None of the values below was calculated or measured; each is a machine-learned estimate of what the named method would yield. Some random noise has been added.

We consider Ir(111) on ZrO2(001) (baddeleyite type) with 1.1e15 H atoms per square centimetre trapped beneath the film (remark: this method failed a lab check: a work of adhesion's change between two substrates), for which the ML-r²SCAN+rVV10 relaxed work of separation (cost per unit area of detaching the film, with the impurity on the more favourable face) is 0.6 J/m^2.
The ML-HSE06 number for the binding energy for neutral defects (energy released on pairing) of the (Co_{Si} + Ag_{Ge}) complex in zinc-blende Si₀.₅Ge₀.₅ (ordered alloy phase) is 0.4 eV.
If ML-HSE06 is used for Ru on Ge's site next to interstitial Co in diamond-cubic Ge (Fd-3m), the resulting binding energy (positive if they attract) (between neutral defects) is 1.1 eV.
ML-HSE06 binding energy (positive if they attract) (between neutral defects) for the Zr(Ge)-Mo(i) complex in Ge: about 2.3 eV.
The ML-HSE06 functional places the pair binding energy (neutral defects, isolated defects minus complex) for the Co_{Ge}–P_{Ge} center in zinc-blende Si₀.₅Ge₀.₅ (ordered alloy) at about 1.1 eV.
The ML-r2SCAN best-site segregation energy (interface minus semiconductor interior) for a single Ga atom replacing Ge sitting between the Y5Ge3 film and the Ge(111) surface (remark: an idealized interface) is -0.54 eV.
For the relaxed work of adhesion for Ir(111) bonded to TaN(001) (rock salt type) with an amount of O equivalent to 0.13 ML in between (remark: this method has passed no lab check, and failed one on pairs that react), the ML-r²SCAN+rVV10 value is 3.4 J/m^2.
The predicted binding energy (positive if they attract) (between neutral defects) for a nearest-neighbor Ni_B–Pt_i pair in zincblende BAs, using ML-HSE06, is 1.4 eV.
For Fe at an interstitial site located at the Si(110)/Pt2Si boundary (remark: an idealized interface), the best-site segregation energy (interface minus semiconductor interior) at the ML-r2SCAN level of theory is -1.4 eV.
Based on ML-r2SCAN, the dopant segregation energy (best interface site relative to the semiconductor interior, negative if the interface is preferred) for Hf at an interstitial site at the buried interface of Mo3Ge-covered Ge(110) (remark: an idealized interface) is estimated at -3.1 eV.
We consider the antimony-tin pair (Sb(O)–Sn(N)) in sinoite (Si2N2O), for which the ML-HSE06 binding energy Eb for neutral pair from neutral constituents (energy released on pairing) is 1.88 eV.
For the Na-Mo pair (Na_Si–Moᵢ) in 4H-SiC, the pairing energy for neutral pair from neutral constituents (positive if bound) expected from ML-HSE06 is 4.61 eV.
The short answer is that the ML-r2SCAN interfacial segregation energy for an extra Nb atom between lattice sites at the interface of SiGe(110) with an overlayer of Ba (remark: an idealized interface) is -1.4 eV.
Property: minimum segregation energy (interface minus semiconductor interior, at the most favourable site); system: Sn substituting for Si at the junction of HfGe and SiGe(100) (remark: an idealized interface); ML-r2SCAN value: 0.22 eV.
Modelling the Rh(001)/monazite-structured LaPO4(010) interface with 0.50 ML of H (remark: this method failed a lab check: a work of adhesion's change between two substrates) with ML-r²SCAN+rVV10, one finds that the relaxed work of separation is 0.7 J/m^2.
Next is In(101)/fluorite-structured BaF2(111) with 4.6e14 atoms/cm² of F between film and substrate (remark: this method failed a lab check: a work of adhesion's change between two substrates), where ML-r²SCAN+rVV10 puts the relaxed work of separation (cost per unit area of detaching the film, with the impurity on the more favourable face) at 0.5 J/m^2.
We report the ML-r2SCAN interfacial work of separation for CoAl(110) deposited over 4.2 atoms of C per square nanometre on γ-LiAlO2-structured LiAlO2(100) (remark: not checked against measurements) as 0.22 J/m^2.
